Approximate values: calculated results with some random noise added.

For the transition level above valence band (0/-1) for a F dopant on an O site complexed with a Si-on-Hf antisite defect in hafnon (HfSiO4), the approximate r2SCAN meta-GGA value is 4.42 eV.
The short answer is that the approximate PBE0 transition level above valence band (+4/+3) for a C dopant on an O site complexed with a Hf dopant on a Si site in α-quartz SiO2 (remark: C_O–Hf_Si(+4) can rearrange into a lower defect; C_O–Hf_Si(+4) has rearranged away from the named sites; C_O–Hf_Si(+4) may not be converged; C_O–Hf_Si(+3) has rearranged away from the named sites; C_O–Hf_Si(+3) may not be converged; the host may rearrange around C_O–Hf_Si(+3); the host may rearrange around C_O–Hf_Si(+4)) is about 0.58 eV.
Q: What is the approximate HSE06 hybrid DFT transition level above valence band (-1/-2) for F on O's site next to a vacancy of O in alpha-Al2O3 (R-3c) (remark: F_O–v_O(-2) has rearranged away from the named sites)? A: 7.7 eV.
The short answer is that the approximate HSE06 hybrid DFT transition level above valence band (+1/0) for B on Si's site next to Zr on Si's site in alpha-quartz SiO2 (P3221) (remark: the host may rearrange around B_Si–Zr_Si(+1)) is about 0.6 eV.
For reference, the approximate HSE06 hybrid DFT transition level above valence band (+2/+1) for a Sb dopant on a Sn site complexed with a Zn dopant on a Sn site in cassiterite (SnO2) is 0.2 eV.
With approximate PBE0, the transition level above valence band (+2/+1) for a Sr dopant on a Hf site complexed with an Y dopant on a Hf site in HfO2 (Pca2_1) (remark: the host may rearrange around Sr_Hf–Y_Hf(+2); the host may rearrange around Sr_Hf–Y_Hf(+1)) is 0.51 eV.
Within approximate PBE0, the transition level above valence band (+1/0) for a Zn dopant on a Ga site complexed with a Zn dopant on a Ga site in monoclinic Ga2O3 (remark: the host may rearrange around Zn_Ga–Zn_Ga(+1)) comes to about 0.44 eV.
Turning to a C dopant on an O site complexed with a Zr dopant on a Hf site in ferroelectric orthorhombic HfO2 (remark: the host may rearrange around C_O–Zr_Hf(+4); C_O–Zr_Hf(+4) may not be converged), the approximate PBE0 transition level above valence band (+4/+3) amounts to 2.99 eV.
Going by approximate r2SCAN meta-GGA, the transition level above valence band (+3/+1) for B on N's site next to Be on B's site in h-BN (P63/mmc) (remark: B_N–Be_B(+3) may not be converged; B_N–Be_B(+1) may not be converged) should be about 0.8 eV.
With the approximate r2SCAN meta-GGA functional, the transition level above valence band (-3/-4) for a C dopant on a Si site complexed with a Hf dopant on a Si site in beta-Si3N4 (remark: some electrons of C_Si–Hf_Si(-4) may be the host's own; C_Si–Hf_Si(-4) may not be converged) works out to 4.7 eV.
Using approximate HSE06 hybrid DFT, we find that the transition level above valence band (+1/0) for a C dopant on an Al site complexed with a Zn dopant on an Al site in α-Al2O3 (R-3c) is 0.8 eV.
Entry for Te on As's site next to interstitial H in CuAu-I ordered InGaAs2 (P-4m2, an ordered alloy) (remark: the host may rearrange around Te_As–H_i(0)): approximate r2SCAN meta-GGA transition level above valence band (+2/0) = about 0.70 eV.
